# Estimates from a network trained on simulations for real and hypothetical materials (not first-principles results)

Q: What does ML-DFT (r2SCAN) give for Hf3Be on amorphous HfO2 (remark: a learned potential made the glass)?
A: The rigid work of separation is 3.87 J/m².

Q: What does ML-DFT (r2SCAN) give for a film of LaY on amorphous Al2O3 (remark: a learned potential made the glass)?
A: The rigid work of separation is 3.52 J/m².

Q: What does ML-DFT (r2SCAN) give for CrMo on amorphous ZrO2 (remark: a learned potential made the glass)?
A: The rigid work of separation is 3.02 J/m².

Task: estimate the ML-DFT (r2SCAN) result for IrY on amorphous HfSiO4 with 2 O/nm² between them (remark: a learned potential made the glass).
Answer: rigid work of separation 2.37 J/m²

Task: estimate the ML-DFT (r2SCAN) result for a film of FePt3 on amorphous ZrO2 (remark: a learned potential made the glass).
Answer: rigid work of separation 1.64 J/m²

Q: What does ML-DFT (r2SCAN) give for a film of Ir3Sc on amorphous HfO2, with 7 interfacial O atoms per nm² (remark: a learned potential made the glass)?
A: The rigid work of separation is 3.79 J/m².

Task: estimate the ML-DFT (r2SCAN) result for crystalline WC on amorphous HfSiO4 (remark: a learned potential made the glass).
Answer: rigid work of separation 0.84 J/m²

Task: estimate the ML-DFT (r2SCAN) result for a film of crystalline HfTaC2 on amorphous HfO2, with 2 interfacial O atoms per nm² (remark: a learned potential made the glass).
Answer: rigid work of separation 3.92 J/m²

Q: What does ML-DFT (r2SCAN) give for a film of Ba3Zr on amorphous HfSiO4 (remark: a learned potential made the glass)?
A: The rigid work of separation is 2.65 J/m².

Task: estimate the ML-DFT (r2SCAN) result for a film of largely disordered Y3Rh on amorphous HfSiO4 (remark: a learned potential made the glass).
Answer: rigid work of separation 3.38 J/m²

Task: estimate the ML-DFT (r2SCAN) result for a film of largely disordered CdTc on amorphous Al2O3, with 2 interfacial O atoms per nm² (remark: a learned potential made the glass).
Answer: rigid work of separation 1.82 J/m²

Task: estimate the ML-DFT (r2SCAN) result for crystalline TaIrN2 on amorphous HfO2 with 4.5 O/nm² between them (remark: a learned potential made the glass).
Answer: rigid work of separation 4.21 J/m²